Na2BiAcF8 in Pmmm, No. 47 by ML-DFT-r2SCAN → c-axis electron effective mass 1.37 m_e
Cu3P2O7 in Imma by ML-DFT-r2SCAN → c-axis electron effective mass 5.4 m_e